These calculated values have been blurred a little, so none is exact.

For the Schottky barrier to the valence band for RuSi(100) [P213] covered by LaMg3(100) [Fm-3m] (remark: this method failed a lab check: a barrier's change between two metals on one substrate), the approximate r²SCAN+rVV10 with HSE06 band edges value is about 0.5 eV.
Within the approximate r²SCAN+rVV10 with HSE06 band edges approximation, the Schottky barrier to the valence band for monolayer MoSSe (Se side down) supported on Ga(010) (remark: this method failed a lab check: a barrier's change between two contacts, against spectra) takes the value about 0.62 eV.
The approximate r²SCAN+rVV10 with HSE06 band edges Schottky barrier to the valence band for CaMg2Sb2(10-11) [P-3m1] covered by NiSi(001) [Pnma] (remark: this method failed a lab check: a barrier's change between two metals on one substrate) is 0.62 eV.
System: ZrB12 on ZnO(000-1) (remark: this method failed its lab check); functional: approximate r²SCAN with HSE06 band edges; Schottky barrier to the valence band: 2.87 eV.
The approximate r²SCAN with HSE06 band edges Schottky barrier to the valence band for crystalline Ti3NbN4 on amorphous HfO2 (remark: a learned potential made the glass; doubtful) is 5.23 eV.
Q: What is the approximate r²SCAN+rVV10 with HSE06 band edges Schottky barrier to the valence band for Pm-3m ScAl3(100) on I4/mmm Ba2ZnN2(001) (remark: this method failed a lab check: a barrier's change between two metals on one substrate)? A: about 1.26 eV.
The short answer is that the approximate r²SCAN+rVV10 with HSE06 band edges Schottky barrier to the valence band for Pm-3m LaPd3(110) on R-3m CaGa2As2(11-20) (remark: this method failed a lab check: a barrier's change between two metals on one substrate) is about -0.80 eV.
When the Si(001)–Pt3Ga interface (remark: this method failed its lab check) is treated with approximate r²SCAN with HSE06 band edges, the Schottky barrier to the valence band is about 0.3 eV.
